Predictions of a model fitted to DFT for possibly hypothetical materials (not simulated directly).

ML-r2SCANh run on Na9Bi3WO12 (Cm) finished: electronic permittivity = 3.50
ML-r2SCAN and r2SCAN+rVV10 run on HfZr7O16 (C2) finished: electronic permittivity = 4.90
ML-r2SCAN run on AlGaIn2As4 (Pc, no. 7) finished: electronic permittivity = 10.9
ML-HSE06 run on Tl3SbS3 (R3m) finished: electronic permittivity = 8.6
ML-HSE06 run on magnesium zirconium trioxide (Pm-3m, no. 221) finished: electronic permittivity = 4.00
ML-HSE06 run on magnesium metasilicate (C2/c, no. 15) finished: electronic permittivity = 2.66
ML-r2SCAN run on Pb2Sn6Tl7Np2K3Cl34 (R3, no. 146) finished: electronic permittivity = 3.67
ML-HSE06 run on GaBiYSbO7 (Imma, no. 74) finished: electronic permittivity = 4.51
ML-r2SCAN run on lead pyroarsenate (C2, no. 5) finished: electronic permittivity = 4.07
ML-r2SCAN run on Ca16Si3GeAs16 (Cm, no. 8) finished: electronic permittivity = 9.0
ML-HSE06 run on Zn4Ti3Ge3O16 (P-1) finished: electronic permittivity = 4.07
ML-HSE06 run on Ca3YB3O9 (R-3, no. 148) finished: electronic permittivity = 2.87
ML-r2SCAN and r2SCAN+rVV10 run on Ba3Ti2S3O4 (Cc) finished: electronic permittivity = 5.53
ML-HSE06 run on Ca2SiAs2P (P2, no. 3) finished: electronic permittivity = 9.2
ML-HSE06 run on CsErZnTe3 (Cmcm) finished: electronic permittivity = 5.92
ML-r2SCAN run on C13H12ClNO (P-1, no. 2) finished: electronic permittivity by r2SCAN = 2.98
ML-r2SCAN run on C12H9BrO (Cc) finished: electronic permittivity by r2SCAN = 3.12
ML-r2SCAN run on ZnMnMg3CN5 (P-1, no. 2) finished: electronic permittivity by r2SCAN = 6.38
ML-r2SCAN run on SmNaKSbO5 (P4/nmm, no. 129) finished: electronic permittivity = 3.19
ML-r2SCAN run on Zn3Te2S (Cc) finished: electronic permittivity = 7.16
ML-HSE06, on the structure from r2SCAN+rVV10 run on Al2Na2Cs8TeSe7 (P-1, no. 2) finished: electronic permittivity in HSE06 = 3.64
ML-r2SCANh run on Cu4Na3CsS8 (P3m1, no. 156) finished: electronic permittivity = 5.45
ML-HSE06 run on LiClO4·3H2O (P63mc, no. 186) finished: electronic permittivity = 2.18
ML-HSE06 run on Ga2TeSeO (Cc, no. 9) finished: electronic permittivity = 6.28
ML-HSE06 run on Sn2Ca3Sr3O8 (P31m, no. 157) finished: electronic permittivity = 4.10
ML-HSE06 run on WGdBa2O6 (P21/c, no. 14) finished: electronic permittivity = 4.67
ML-r2SCAN+U and HSE06 run on K2TeInF7 (Pnma, no. 62) finished: electronic permittivity = 2.29
ML-r2SCAN run on BaSnHgGe2S6 (Ama2) finished: electronic permittivity = 6.21
ML-HSE06 run on SrRh2Se4O12 (P2/m, no. 10) finished: electronic permittivity = 3.98
ML-r2SCAN run on MgK2GeO4 (Pc, no. 7) finished: electronic permittivity by r2SCAN = 2.61
ML-r2SCAN+U and HSE06 run on CoKF4 (Cmcm, no. 63) finished: electronic permittivity = 2.31
ML-HSE06 run on alpha-NaFeO2-type BiKSe2 finished: electronic permittivity = 8.01